ML-r2SCAN meta-GGA predicts that the (110) surface plane of Cr-W-Al compound Cr2WAl in Fm-3m has a tensile surface stress averaged over directions of 2.0 N/m.